NaCuThSe3 (Cmcm) by ML-DFT-r2SCAN → hole mass 1.55 m0
hexagonal tungsten bronze-type AlF3, interstitial H (H_i) by ML-r2SCAN with HSE06 band edges (remark: further charges may be stable) → (+/0) level relative to the valence band maximum 6.90 eV
Ti2Rh6B (Fm-3m) by ML-DFT-r2SCAN → electron-phonon resistivity at 300 K 15.6 micro-ohm cm
YMn6Zn6 (P6/mmm), (20-21) surface by ML-DFT-r2SCAN → surface energy 1.43 J m-2
HfTa3C2 (Pm), (010) facet by ML-RPBE → CO adsorption energy (RPBE) -2.57 eV
Ta10Tc10Ge4B9 (R-3m), neutral B vacancy (V_B), B-rich by ML-DFT-r2SCAN → formation energy E_f 1.76 eV
amorphous Se63Ga29B8 oxynitride with 43% N by ML-r2SCAN+rVV10 (remark: a learned potential made the glass) → elastic modulus (E) 56 GPa
GaAs/In0.3125Al0.6875As on Ge(110) by ML-HSE06+SOC (remark: this method failed a lab check) → Ev(first layer) - Ev(second layer) 0.21 eV
Pb3O2 (R-3m), (01-18) facet by an ML model of the study of adsorption in HSE06+D4 (starting from r2SCAN's structures) → CH3 adsorption energy (HSE06+D4) 0.88 eV
amorphous Si0.46Al0.36Y0.18Ox by an ML model of a learned potential → dens. 2.99 g/cm3
MgBF4 (P21/c) by ML-DFT-r2SCAN (remark: without LO-TO splitting) → highest Γ-point phonon frequency 1230 cm-1
bilayer SnTe2 by ML-r2SCAN+rVV10 (remark: this method failed a lab check) → ideal work of separation 0.323 J m-2
Mg2TiO4 (I4/mmm), neutral O vacancy (V_O), O-rich by ML-PBE0 → formation energy E_f 4.95 eV
MoS2(0001) [P6_3/mmc]/ZrO2(110) [Fm-3m] heterointerface by ML-r2SCAN+rVV10 with HSE06 band edges → Ev(film) - Ev(substrate) 0.81 eV
Sc2N2Se (C2/c) by ML-DFT-r2SCAN → estimated energy gap 0.92 eV
BaLa2ZnO5 (P4/mbm) by ML-GW (G₀W₀@r2SCAN) → estimated energy gap 4.97 eV
GaN (P6_3mc), Cr substitutional on Ga (Cr_Ga) by ML-r2SCAN with HSE06 band edges (remark: further charges may be stable) → (+/0) level relative to the valence band maximum 2.40 eV
ZnS2O7 (P-1) by ML-DFT-r2SCAN → hole mass 6.3 m0
Y3Ir2Pd (P4/mmm), neutral Pd vacancy (V_Pd), Pd-rich by ML-DFT-r2SCAN → formation energy E_f 1.51 eV
K2Cu2TiS4 (P4_2/mcm), S vacancy (V_S), in the growth that favours it most by ML-r2SCAN with HSE06 band edges (remark: further charges may be stable) → formation energy with the Fermi level at midgap 2.61 eV
Fm-3m K2SnCl6(110) on P42/mnm SnO2(110), fit 3 by ML-r2SCAN+rVV10 with HSE06 band edges → Ev(film) - Ev(substrate) 0.04 eV
La5TiAlRu (Pbam), (101) facet by ML-DFT-r2SCAN → surface energy 0.85 J m-2
MgS/SiGe (Ge fraction 0.53125) on a (001) Si0.25Ge0.75 substrate by ML-HSE06+SOC (remark: this method failed a lab check) → Ec(second layer) - Ec(first layer) -0.53 eV
largely disordered HfRu on amorphous ZrO2 by ML-DFT-r2SCAN (remark: a learned potential made the glass; this method failed a lab check) → eWF 3.71 eV
largely disordered Al3Cu on amorphous Al2O3, with 4.5 O/nm² at the interface by ML-DFT-r2SCAN (remark: a learned potential made the glass; this method failed a lab check) → eWF 3.48 eV
In7PMoO8 (Cmce), (100) facet by ML-DFT-r2SCAN → surface energy 0.52 J m-2
Cu2Al4Pt5O18 (Cccm), (130) facet, from the bulk band edges by ML-DFT-HSE06 → E_vac − E_VBM 7.09 eV
Mg2ZnFe12S3O18 (P-1) by ML-DFT-r2SCAN → electronic part of the relative permittivity at the r²SCAN level 5.95
NdZn(111) [Pm-3m]/CdSe(110) [F-43m] stack by ML-r2SCAN+rVV10 with HSE06 band edges (remark: this method failed a lab check; 4f levels left out) → ΦBn -0.26 eV
PdCu6 (R-3m), (10-17) facet by an ML model of the study of adsorption in HSE06 (starting from r2SCAN's structures) → E_ads(H) from HSE06 -0.35 eV
CaMg5Pd2 (Immm) by ML-DFT-r2SCAN → electron-phonon resistivity at 300 K 9.8 micro-ohm cm
Sc4Ir3O12 (P6_3/mmc) by ML-r2SCAN+U → bulk modulus K 207 GPa